Machine-learning estimates, not calculations

Compound	Symmetry	System	Theory	Result
4H-SiC	P63mc, no. 186	nearest-neighbor Cu_i–Cr_i pair	ML-HSE06	Eb (positive = bound) for Cr_i⁰ + Cu_i⁻ -> (Cr_i-Cu_i)⁻ 1.06 eV
GaN	-	nearest-neighbor Se_N–Ca_Ga pair	ML-predicted HSE06	Eb (positive = bound) for Ca_Ga⁰ + Se_N⁺ -> (Ca_Ga-Se_N)⁺ 0.22 eV